Please note that all values here are machine-learned estimates of the indicated method's results, not actual calculations or measurements. Some random noise has been added.

Checked the estimated r2SCAN segregation energy per dopant atom for a single Sc interstitial at the interface of SiGe(110) with an overlayer of WSi2 (remark: an idealized interface) and got -2.44 eV.
Note on Sb on a host lattice site at an interface site in the Y3Si5/Ge(110) stack (remark: an idealized interface): segregation energy (final minus initial energy as the dopant leaves the semiconductor interior for the best interface site) with estimated r2SCAN is -1.5 eV.
In this work, the bulk-to-interface transfer energy (dopant energy at the best interface site minus that in the semiconductor) for a single F interstitial where Ni3Sn4 meets Ge(110) (remark: an idealized interface) at the estimated r2SCAN level is -0.82 eV.
We consider the P_Si substitutional defect at the YPb2/Si(111) interface (remark: an idealized interface), for which the estimated r2SCAN solute segregation energy (energy with the dopant at its preferred interface site less that with it in the semiconductor) is -0.7 eV.
In the case of one Pt atom in an interstitial position sitting between the ScAs film and the Si(001) surface (remark: an idealized interface), the segregation energy (energy change on moving the dopant from inside the semiconductor to its most stable interface site) from estimated r2SCAN is about -1.9 eV.
We consider the Zn_Si substitutional defect located at the Si(001)/NbC (rock salt) boundary (remark: an idealized interface), for which the estimated r2SCAN dopant segregation energy (best interface site relative to the semiconductor interior, negative if the interface is preferred) is -1.71 eV.
With exchange and correlation described by estimated r2SCAN, the minimum segregation energy (interface minus semiconductor interior, at the most favourable site) for a single Co interstitial at the Si(110) face beneath a layer of CaSi (CrB type) (remark: an idealized interface) is about -1.5 eV.
The estimated r2SCAN data give the segregation energy per atom (most stable interface position minus a position inside the semiconductor) for an extra B atom between lattice sites where La meets Si(001) (remark: an idealized interface) as -3.9 eV.
The table lists the estimated r2SCAN segregation energy per dopant atom for Hf at an interstitial site at the interface of CoSi2 on Si(111) (remark: an idealized interface) as -1.4 eV.
This section concerns S substituting for Si at the interface of NbGe2 on Si(001) (remark: an idealized interface), whose segregation energy (negative when the best interface site is more stable than a site inside the semiconductor) in estimated r2SCAN is -2.31 eV.
For the dopant segregation energy (positive if the dopant prefers the semiconductor interior to every interface site) of substitutional Ga on the Ge site at the interface between V3Si and Ge(110) (remark: an idealized interface), estimated r2SCAN yields about -0.14 eV.
For one B atom in an interstitial position at the boundary between Si(001) and a film of HfNi2Si2 (remark: an idealized interface), we find the estimated r2SCAN interface segregation energy (referenced to the dopant inside the semiconductor, negative if the best interface site attracts it) to be -3.4 eV.
The estimated r2SCAN dopant segregation energy (best interface site relative to the semiconductor interior, negative if the interface is preferred) for a substitutional Bi atom at the buried interface of Rh-covered Ge(110) (remark: an idealized interface) is -1.49 eV.
Checked the estimated r2SCAN interfacial segregation energy for the YIn3 (relaxed from COD 1539399)/Ge(111) heterointerface hosting an interstitial Ru atom (remark: an idealized interface) and got -2.74 eV.
The short answer is that the estimated r2SCAN interface segregation energy (lowest-energy interface site minus semiconductor bulk site) for the Ta2B (relaxed from COD 1511330)/Si(110) heterointerface hosting one Sn atom in place of a host Si atom (remark: an idealized interface) is about -0.5 eV.
